| compound | theory | energy per unit area to separate the interface into unrelaxed slabs [J m⁻²] |
|---|---|---|
| SnS2 monolayer in contact with Ti(11-20) | ML-r2SCAN+rVV10 | 8.79 |
| ZrS2 monolayer in contact with IrTe2 | ML-r2SCAN+rVV10 | 0.28 |
| α-In2Se3 monolayer (octahedral In down) in contact with As(0001) | ML-r2SCAN+rVV10 | 0.29 |
| WSi2N4 monolayer in contact with Ta(111) | ML-r2SCAN+rVV10 | 0.53 |
| GaS monolayer in contact with Mo(110) | ML-r2SCAN+rVV10 | 1.44 |
| ZrS2 monolayer in contact with HfSiS | ML-r2SCAN+rVV10 | 0.27 |
| WSSe monolayer (S side down) in contact with HfN(100) | ML-r2SCAN+rVV10 | 1.42 |
| MoSi2N4 monolayer in contact with Pd(110) | ML-r2SCAN+rVV10 | 0.75 |
| PtTe2 monolayer in contact with As(0001) | ML-r2SCAN+rVV10 | 0.30 |
| monolayer GaS on Bi(01-12) | ML-r2SCAN+rVV10 | 0.27 |
| ZrS2 monolayer in contact with NbC(100) | ML-r2SCAN+rVV10 | 1.06 |
| ZrSe2 monolayer in contact with Sb(01-12) | ML-r2SCAN+rVV10 | 0.36 |
| PtSe2 monolayer in contact with Sb(01-12) | ML-r2SCAN+rVV10 | 0.39 |
| HfS2 monolayer in contact with As(01-12) | ML-r2SCAN+rVV10 | 0.34 |
| ZrS2 monolayer in contact with NbS2 | ML-r2SCAN+rVV10 | 0.26 |
| monolayer MoSi2N4 on Pb(110) | ML-r2SCAN+rVV10 | 0.29 |
| α-In2Se3 monolayer (tetrahedral In down) in contact with Al(111) | ML-r2SCAN+rVV10 | 0.32 |
| GeS monolayer in contact with Rh(100) | ML-r2SCAN+rVV10 | 3.80 |
| monolayer GaTe on Pb(110) | ML-r2SCAN+rVV10 | 0.32 |
| monolayer h-BN on CoSi2(110) | ML-r2SCAN+rVV10 | 0.32 |
| MoSe2 monolayer in contact with Pt(111) | ML-r2SCAN+rVV10 | 1.09 |
| SnSe2 monolayer in contact with Pb(111) | ML-r2SCAN+rVV10 | 0.63 |
| GaS monolayer in contact with RhTe2 | ML-r2SCAN+rVV10 | 0.24 |
| monolayer GaSe on Os(0001) | ML-r2SCAN+rVV10 | 0.98 |
| TiS3 monolayer in contact with Pb(100) | ML-r2SCAN+rVV10 | 0.43 |
| monolayer PtS2 on Cd(0001) | ML-r2SCAN+rVV10 | 0.58 |
| ZrS2 monolayer in contact with WSi2(110) | ML-r2SCAN+rVV10 | 1.03 |
| WSe2 monolayer in contact with 1T-TaSe2 | ML-r2SCAN+rVV10 | 0.30 |
| WS2 monolayer in contact with Ag(110) | ML-r2SCAN+rVV10 | 0.70 |
| monolayer InSe on HfTe2 | ML-r2SCAN+rVV10 | 0.26 |
| GeSe monolayer in contact with Fe(110) | ML-r2SCAN+rVV10 | 3.29 |
| PbI2 monolayer in contact with TaC(100) | ML-r2SCAN+rVV10 | 0.36 |